Estimates, from a fitted model

# ML-estimated band gap [electron volts]; ML-estimated thermal conductivity κ [W/(cm K)]; ML-estimated formation energy [eV/atom]
HgDy₂O₄: 3.42 0.027 -2.93
Ba₀.₆₂Sr₀.₃₈MoO₄: 4.49 0.030 -2.67
CrTe₂Ag: 0.04 0.0064 -0.32
Ba(ClO3)2: 7.59 0.016 -0.89
KLa₀.₉₇Ce₀.₀₃S₂: 3.47 0.023 -2.16
Ca2Sc2AsCCl3: 1.30 0.028 -1.89
CuTiO₃: 2.52 0.041 -2.30
SmCdCsAl₄S₉: 3.36 0.009 -1.51
Cu₂Ni₀.₇₅Mn₀.₂₅GeS₄: 1.51 0.023 -0.48
K₂NaVS₄: 2.22 0.011 -1.24
Te₀.₂₁PdSe₁.₇₉: 0.61 0.024 -0.28
Ga2Ge2S5: 2.29 0.023 -0.67
trigonal SnH₂ (space group P3̄m1): 3.41 0.078 0.20
V₂ErBiS₈: 1.02 0.011 -0.99
Mn₀.₉₆Fe₀.₀₄I₂: 4.06 0.015 -0.77
CdAl₄Sb₂.₈As₁.₂S: 1.49 0.039 -0.45
MgZn₂Cd₂Te₅: 2.12 0.017 -0.63
Ga₀.₉In₀.₁As₀.₇₆Sb₀.₂₄: 0.85 0.067 -0.33
GaAs₀.₉₆Sb₀.₀₄: 1.26 0.20 -0.40
LuIn₂.₈₅Mn₀.₁₅S₆: 1.48 0.013 -1.12
K2NaYBr6: 5.16 0.0072 -2.09
Rb2Sr3(P2O7)2: 6.78 0.013 -2.96
Sc₀.₂₇Ga₀.₇₃N: 3.64 0.15 -1.02
cubic YLiAg₂Cl₆ (space group Fm3̄m): 4.32 0.0044 -1.73